Estimates for ideal, clean interfaces

Compound  Theory  Remark  Interfacial work of separation [J m-2]
Pb(001)/rock salt-type NaF(110) interface  ML-estimated r²SCAN+rVV10  this method failed a lab check: a work of adhesion's change between two substrates  0.31
P63mc MgTe(10-10) on R-3m KErTe2(0001)  ML-estimated r²SCAN+rVV10  -  0.41
I4/mcm Cr5B3(001) on Pm-3m SrTiO3(110)  ML-estimated r²SCAN+rVV10  this method failed a lab check: work of separation  2.64
I4/mmm Sr3Ti2O7(001) on P4/nmm BaHCl(001)  ML-estimated r²SCAN+rVV10  -  0.28